ML estimates for known or invented materials (not calculations):

According to ML-r²SCAN+rVV10, the Te–Nd exchange defect in B1 NdTe (charge: 0) has an energy to exchange two nearby atoms of 7.2 eV.
According to ML-r²SCAN+rVV10, a film of LaSn₃(111) [Pm-3m] on BaF₂(110) [Fm-3m] (remark: this method failed a lab check) has a work of separation of 0.5 J/m².
According to ML-r2SCAN, Sr2Cu2ZrSe5 (C2/m) has an electronic permittivity by r2SCAN of 9.
At the ML-r²SCAN+rVV10 level, cubic Ag1 Cs1 Hg1 Te1 (F-43m) shows a hole mass of 0.6 m_e.
According to ML-r2SCAN, titanium containing dissolved barium at 400 kelvin has a free energy of segregation to grain boundaries of -0.7 eV.
At the ML-DD-RSH-CAM level, V_Ho in monoclinic Ho3 N1 O1 S2 (C2/m) (remark: further charges may be stable; 4f levels left out) shows a transition level above valence band (+1/0) of 1.6 eV.
According to ML-r2SCAN, trigonal N1 V2 (P-31m) has a plasma frequency of 3.6 eV.
At the ML-r2SCAN level, the (01-11) trigonal Cu1 Mn1 Sb2 surface (P-3m1) shows an adsorption energy of OOH by r2SCAN of 3.5 eV.
At the ML-r2SCAN level, the a-SiO₂/a-HfO₂ heterostructure with a ternary oxide interlayer of 75 cation% Y and 25 cation% Te (remark: a learned potential made the glass; this method failed a lab check; the HfO2 is largely crystalline) shows a threshold shift of -0.43 V.
According to ML-r2SCAN, Ir on ZnO(0001) has an interface energy of 2.4 J/m².
At the ML-r2SCAN level, a dilute solid solution of sulfur in fcc Pd shows a heat of solution from its element of 0.3 eV.
According to ML-r2SCAN, hexagonal Co1 Mg14 Sn1 (P-6m2) has a formation energy of 0.0 eV/atom.
At the ML-r²SCAN+rVV10 level, a film of Bi₂Te₃(0001) [R-3m] on CaZn₂P₂(0001) [P-3m1] (remark: this method failed a lab check) shows a work of separation of 0.4 J/m².
According to ML-r²SCAN+rVV10 with HSE06 band edges, the interface between Cu(111) and CaZrO₃(001) (orthorhombic perovskite structure) has an electron barrier of 1.9 eV.
According to ML-HSE06, amorphous Si₃₇Se₆₃ (remark: a learned potential made the glass) has a predicted gap without tail states of 2.9 eV.
At the ML-r²SCAN+rVV10 with HSE06 band edges level, ML BiOI contacted by Ag(100) (remark: this method failed a lab check) shows an electron barrier of -0.6 eV.